CrBr₃ bilayer by ML-r2SCAN+rVV10 (remark: this method failed a lab check) => work of separation 0.202 J/m²
SeO₂ bilayer by ML-r2SCAN+rVV10 (remark: this method failed a lab check) => work of separation 0.340 J/m²
Ca₂FeO₃Br bilayer by ML-r2SCAN+rVV10 (remark: this method failed a lab check) => work of separation 0.308 J/m²
NbF₄ bilayer by ML-r2SCAN+rVV10 (remark: this method failed a lab check) => work of separation 0.428 J/m²
MnI₄N₂H₄Br₂ bilayer by ML-r2SCAN+rVV10 (remark: this method failed a lab check) => work of separation 0.276 J/m²
bilayer PbBi2Te4 by ML-r2SCAN+rVV10 (remark: this method failed a lab check) => work of separation 0.307 J/m²
ZrTiSe₄ bilayer by ML-r2SCAN+rVV10 (remark: this method failed a lab check) => work of separation 0.310 J/m²
GaGeBr bilayer by ML-r2SCAN+rVV10 (remark: this method failed a lab check) => work of separation 0.219 J/m²
VNi₂O₂ bilayer by ML-r2SCAN+rVV10 (remark: this method failed a lab check) => work of separation 0.451 J/m²
bilayer PbBi2O2Se2 by ML-r2SCAN+rVV10 (remark: this method failed a lab check) => work of separation 0.360 J/m²
Cu₃Se₂O₆Cl₂ bilayer by ML-r2SCAN+rVV10 (remark: this method failed a lab check) => work of separation 0.270 J/m²
Sb₂Te₂S bilayer by ML-r2SCAN+rVV10 (remark: this method failed a lab check) => work of separation 0.309 J/m²
TaNi₂S₂ bilayer by ML-r2SCAN+rVV10 (remark: this method failed a lab check) => work of separation 0.379 J/m²
bilayer NiTe by ML-r2SCAN+rVV10 (remark: this method failed a lab check) => work of separation 0.607 J/m²
TaF₄ bilayer by ML-r2SCAN+rVV10 (remark: this method failed a lab check) => work of separation 0.444 J/m²
ReCl₂ bilayer by ML-r2SCAN+rVV10 (remark: this method failed a lab check) => work of separation 0.229 J/m²